Learned estimates of DFT results for known or invented materials.

Task: estimate the ML-r²SCAN result for Ir alloyed with Tl (T = 900 K).
Answer: ΔG_seg (bulk → GB) -1.1 eV

Task: estimate the ML-r²SCAN result for Ni alloyed with Ir (T = 550 K).
Answer: ΔG_seg (bulk → GB) -0.2 eV

Task: estimate the ML-r²SCAN result for Co alloyed with Mn (T = 550 K).
Answer: ΔG_seg (bulk → GB) -0.3 eV

Q: What does ML-r²SCAN give for Ru alloyed with Fe (T = 650 K)?
A: The ΔG_seg (bulk → GB) is -0.3 eV.